Surrogate-model predictions

According to ML-predicted r2SCAN+rVV10, orthorhombic HfSi(001) with a tetragonal WSi2(110) overlayer has a work of separation of 3.15 J/m². At the ML-predicted r2SCAN+rVV10 level, I4/mmm In(110) on Pnma SrH2(011) (remark: this method failed a lab check: work of separation) shows a work of separation of 0.7 J/m². At the ML-predicted r2SCAN+rVV10 level, Pnma ZrGe(001) on Fd-3m Ge(111) (remark: this method failed a lab check: work of separation) shows a work of separation of 2.29 J/m². At the ML-predicted r2SCAN+rVV10 level, tetragonal Mo5Ge3(110) with a cubic FeNi3(111) overlayer shows a work of separation of 3.93 J/m². At the ML-predicted r2SCAN+rVV10 level, cubic CuI(100) with a hexagonal V2AlC(0001) overlayer (remark: this method failed a lab check: work of separation) shows a work of separation of 2.06 J/m². According to ML-predicted r2SCAN+rVV10, orthorhombic YGe(001) with a hexagonal LaGa2(0001) overlayer has a work of separation of 1.93 J/m². According to ML-predicted r2SCAN+rVV10, Pm-3m TbHg(110) on Fm-3m Co(110) has a work of separation of 3.14 J/m². At the ML-predicted r2SCAN+rVV10 level, R-3m PtCoO2(01-12) on Fd-3m Si(111) (remark: this method failed a lab check: work of separation) shows a work of separation of 2.59 J/m². According to ML-predicted r2SCAN+rVV10, orthorhombic CaNb2O4(100) with a cubic GaAs(110) overlayer has a work of separation of 0.96 J/m². According to ML-predicted r2SCAN+rVV10, Ca(111) on Ti-ended Ti2GaC(0001) (211 MAX structure) (remark: this method has passed no lab check, and failed one on pairs that react) has a work of separation of 2.13 J/m². At the ML-predicted r2SCAN+rVV10 level, orthorhombic VB(001) with a rhombohedral PdCoO2(01-12) overlayer shows a work of separation of 3.42 J/m². According to ML-predicted r2SCAN+rVV10, cubic FeNi3(110) with an orthorhombic NiSi(001) overlayer has a work of separation of 3.95 J/m². At the ML-predicted r2SCAN+rVV10 level, Pm-3m LiTl(100) on P4/mcc TaTe4(100) shows a work of separation of 1.24 J/m². According to ML-predicted r2SCAN+rVV10, F-43m ZnSe(110) on Pnna BiTaO4(010) has a work of separation of 0.37 J/m². According to ML-predicted r2SCAN+rVV10, trigonal La2O2Se(0001) with a cubic CaSe(100) overlayer has a work of separation of 0.64 J/m². According to ML-predicted r2SCAN+rVV10, tetragonal PbTiO3(210) with a tetragonal V8N(100) overlayer (remark: this method failed a lab check: work of separation) has a work of separation of 3.13 J/m².